ML estimates

Calculations on Cd6As (P4/mmm) with ML-DFT (r2SCAN) yield a real permittivity ε′ at 633 nm of -18.5. With ML-DFT (r2SCAN), we obtain for OIr<sub>2</sub>B<sub>2</sub> (P4/mbm, #127) a real permittivity ε′ at 633 nm of 5.0. With ML-DFT (r2SCAN), we obtain for ZrPuP2As2 (P4mm) a real permittivity ε′ at 633 nm of 7.8. With ML-DFT (r2SCAN), we obtain for Ta<sub>4</sub>NbRh intermetallic (Cmmm, #65) a real permittivity ε′ at 633 nm of -6.4. Calculations on PbGa<sub>5</sub>Al<sub>4</sub> intermetallic (C2/m, #12) with ML-DFT (r2SCAN) yield a real permittivity ε′ at 633 nm of -36.9. With ML-DFT (r2SCAN), we obtain for Nb3Ni2B2N3 (I4/mmm) a real permittivity ε′ at 633 nm of 2.5. With ML-r2SCAN+rVV10, we obtain for As<sub>9</sub>Au<sub>4</sub>Se<sub>6</sub>S<sub>2</sub>O<sub>3</sub> (Immm, #71) a real permittivity ε′ at 633 nm of 12.3. Calculations on Sr<sub>2</sub>Ir<sub>2</sub>Co intermetallic (C2/m, #12) with ML-DFT (r2SCAN) yield a real permittivity ε′ at 633 nm of 4.1.